These calculated values have been blurred a little, so none is exact

compound  space group  case  method  remark  result
wurtzite GaN  -  B on Ga's site next to interstitial Ga  approximate HSE06  B_Ga–Ga_i(+3) has rearranged away from the named sites  Fermi-level-dependent binding energy at mid-gap 3.59 eV
β-Si3N4  -  C_Si substitution next to a vacancy on the N site  approximate HSE06  C_Si–v_N can rearrange into a lower defect  fixed-charge binding energy for C_Si(0) + v_N(+1) → C_Si–v_N(+1) 2.22 eV
α-quartz SiO2  -  nearest-neighbor pair of substitutional phosphorus on the silicon sublattice and substitutional germanium on the silicon sublattice  approximate HSE06  -  binding energy for E_F pinned at mid-gap 0.06 eV
c-BN  -  first-neighbour pair formed by the Mg-on-B substitution and a single N vacancy  approximate HSE06  v_N can rearrange into a lower defect  fixed-charge binding energy (q = +2) 3.62 eV
m-HfO2  -  interstitial N atom directly beside Ti substituting for Hf  approximate HSE06  Ti_Hf–N_i can rearrange into a lower defect; N_i can rearrange into a lower defect  pair binding energy at total charge -1 0.77 eV
cubic In2O3  -  Si on the In sublattice with Al occupying one In site as its nearest neighbour  approximate HSE06  -  binding energy (positive if they attract) (Fermi level at the conduction band's bottom) 0.23 eV
zinc-blende BAs  -  B vacancy immediately neighbouring the C-on-As substitution  approximate HSE06  -  binding energy (positive if they attract) (C_As(-1) + v_B(0) + h⁺ → C_As–v_B(0)) 1.06 eV
4H-SiC  P63mc  S-on-C substitution with the N interstitial as its nearest neighbour  approximate HSE06  N_i can rearrange into a lower defect  fixed-charge binding energy (q = +1) 0.85 eV
monoclinic ZrO2  -  H at an interstitial site immediately neighbouring an interstitial H atom  approximate HSE06  -  neutral-state association energy 2.82 eV
rutile SnO2  -  nearest-neighbour pair of Ga on the Sn sublattice and Ta at a site normally held by Sn  approximate HSE06  -  energy lowering upon pairing, Ga_Sn(0) + Ta_Sn(+1) → Ga_Sn–Ta_Sn(+1) -0.16 eV
diamond (C)  -  first-neighbour pair formed by B on the C sublattice and P substituting for C  approximate HSE06  -  fixed-charge binding energy (q = 0) 0.79 eV
Si-I  -  Al on Si's site next to a vacancy of Si  approximate HSE06  -  neutral-state association energy 1.5 eV
bulk 2H-WSe2  -  P on the Se sublattice with the Ta_W substitutional defect as its nearest neighbour  approximate HSE06  -  binding energy (positive if they attract) (P_Se(-1) + Ta_W(-1) → P_Se–Ta_W(-2)) -0.47 eV
Hf0.5Zr0.5O2 in hafnia's polar orthorhombic form, with Hf and Zr in alternate (001) planes  -  Mg_Hf-Si_Hf complex  approximate HSE06  some electrons of Mg_Hf–Si_Hf(-4) may be the host's own; Mg_Hf–Si_Hf(-4) may not be converged; some electrons of Si_Hf(-2) may be the host's own  stabilization energy of the pair in Mg_Hf(-2) + Si_Hf(-2) → Mg_Hf–Si_Hf(-4) -0.07 eV
rhombohedral LaAlO3  R-3c  nearest-neighbor pair of a missing Al atom and N at an O site  approximate HSE06  -  stabilization energy of the pair in N_O(0) + v_Al(-3) → N_O–v_Al(-3) 0.11 eV
beta-Ga2O3  C2/m  nearest-neighbour configuration of Fe occupying one Ga site and one Zn atom in place of a host Ga atom  approximate HSE06  -  binding energy (positive if they attract) (between neutral defects) 0.44 eV
rutile GeO2  -  Si on Ge's site next to a vacancy of Ge  approximate HSE06  Si_Ge–v_Ge can rearrange into a lower defect; v_Ge can rearrange into a lower defect  binding energy of the -2 complex 0.48 eV
InGaZnO4  P2/m  complex of a Ga vacancy and the O vacancy, an ordered alloy  approximate HSE06  v_Ga can rearrange into a lower defect  binding energy at E_F = the conduction band's bottom 2.04 eV
zinc-blende GaP  F-43m  complex of a hydrogen atom at an interstitial site and a hydrogen interstitial  approximate HSE06  -  binding energy (positive if they attract) (H_i(-1) + H_i(+1) → H_i–H_i(0)) 2.29 eV
zinc-blende CdTe  -  Cl on Te's site next to interstitial H  approximate HSE06  -  binding energy for Cl_Te(+1) + H_i(-1) → Cl_Te–H_i(0) 1 eV
zinc-blende GaAs  -  complex of Be replacing a Ga atom and a Te atom occupying an As site  approximate HSE06  -  binding energy (Fermi level at the valence band's top) 0.86 eV
zinc-blende ZnS  -  Zn vacancy paired with the Zn monovacancy at nearest-neighbour distance  approximate HSE06  v_Zn–v_Zn can rearrange into a lower defect  pair binding energy (v_Zn(-2) + v_Zn(-1) → v_Zn–v_Zn(-3)) -0.07 eV
CaF2  Fm-3m  La on Ca's site next to La on Ca's site  approximate HSE06  the host may rearrange around La_Ca–La_Ca(-1); the host may rearrange around La_Ca(-1)  binding energy (attraction positive) for La_Ca(-1) + La_Ca(0) → La_Ca–La_Ca(-1) 1.57 eV
wurtzite AlN  -  Ti on Al's site next to Zr on Al's site  approximate HSE06  -  binding energy of the pair in charge state -2 0.57 eV